Estimated by a model fitted to DFT

## Ge (space group Fd-3m), diffusing Hf interstitials in charge state +1, diamond-cubic
estimated HSE06 results
migration enthalpy: 1.94 eV

## zinc-blende ZnSe, La_Zn–V_Zn complex [-1]
estimated r2SCAN results
hopping barrier for long-range diffusion: 1.79 eV